Ag2SrSiS4 (space group #23) by ML-r2SCAN+rVV10 -> elastic stiffness C11 99 GPa